compound & functional & remark & mass density (ρ) [g/cm3] \\
\hline
amorphous Si67Mg19Fe14 oxide & ML-r2SCAN+rVV10 & a learned potential made the glass & 2.70 \\
non-crystalline Ge-Sb-Se-Te (30 at.% Sb, 23 at.% Se and 15 at.% Te, balance Ge) & ML-r2SCAN+rVV10 & a learned potential made the glass & 5.44 \\
amorphous Bi56Ba44 oxide & ML-r2SCAN+rVV10 & a learned potential made the glass & 6.82 \\
amorphous Zr80Mg20 oxide & ML-r2SCAN+rVV10 & a learned potential made the glass & 5.16 \\
non-crystalline SiBON (24.7 at.% Si, 15.1 at.% B, 36.7 at.% O and 23.5 at.% N) & ML-r2SCAN+rVV10 & a learned potential made the glass & 2.32 \\
non-crystalline BON (47.7 at.% B, 13.6 at.% O and 38.7 at.% N) & ML-r2SCAN+rVV10 & a learned potential made the glass & 2.34 \\
amorphous Ge60S36Te4 & ML-r2SCAN+rVV10 & a learned potential made the glass & 4.17 \\
amorphous Al70Zr12Ta9Hf9 oxide & ML-r2SCAN+rVV10 & a learned potential made the glass & 4.86 \\
non-crystalline SiAlMgBON (25.8 at.% Si, 5.2 at.% Al, 4.4 at.% Mg, 4.8 at.% B, 36.4 at.% O and 23.3 at.% N) & ML-r2SCAN+rVV10 & a learned potential made the glass & 2.68 \\
amorphous Zn-Sn-Si-O (cation ratio Zn:Sn:Si = 51:32:17) & ML-r2SCAN+rVV10 & a learned potential made the glass & 5.41 \\
amorphous In34Si26Sb14Te26 & ML-r2SCAN+rVV10 & a learned potential made the glass & 5.48 \\
non-crystalline silicon boron titanium oxide (Si$_{0.69}$B$_{0.26}$Ti$_{0.05}$O$_{1.87}$) & ML-r2SCAN+rVV10 & a learned potential made the glass & 2.16 \\
non-crystalline bismuth aluminum zirconium oxide (Bi$_{0.53}$Al$_{0.33}$Zr$_{0.14}$O$_{1.57}$) & ML-r2SCAN+rVV10 & a learned potential made the glass & 6.78 \\
a-W-Si-Sn (20 at.% Si and 14 at.% Sn, balance W) & ML-r2SCAN & a learned potential made the glass & 14.49 \\
amorphous Hf87Ta9Pd4 oxide & ML-r2SCAN+rVV10 & a learned potential made the glass & 9.31 \\
amorphous Si47C44Ca9 oxide & ML-r2SCAN+rVV10 & a learned potential made the glass & 2.48 \\
non-crystalline TeWCaON (13.9 at.% Te, 11.9 at.% W, 7.3 at.% Ca, 59.6 at.% O and 7.4 at.% N) & ML-r2SCAN+rVV10 & a learned potential made the glass & 5.53 \\
non-crystalline As-Ga-S-Ge (31 at.% Ga, 21 at.% S and 10 at.% Ge, balance As) & ML-r2SCAN+rVV10 & a learned potential made the glass & 4.58 \\
a-Nb-Fe-Y-B (21 at.% Fe, 14 at.% Y and 11 at.% B, balance Nb) & ML-r2SCAN & a learned potential made the glass & 7.17 \\
non-crystalline hafnium aluminum titanium oxide (Hf$_{0.65}$Al$_{0.18}$Ti$_{0.17}$O$_{1.91}$) & ML-r2SCAN+rVV10 & a learned potential made the glass & 7.74 \\
amorphous Zr48Si37Y15 oxynitride with 30% N & ML-r2SCAN+rVV10 & a learned potential made the glass & 4.54 \\
non-crystalline As-Sn (15 at.% Sn, balance As) & ML-r2SCAN+rVV10 & a learned potential made the glass & 5.25 \\
amorphous Si70Ge30 oxynitride with 41% N & ML-r2SCAN+rVV10 & a learned potential made the glass & 3.18 \\
a-Co-Zn-Zr (16 at.% Zn and 15 at.% Zr, balance Co) & ML-r2SCAN & a learned potential made the glass & 8.32 \\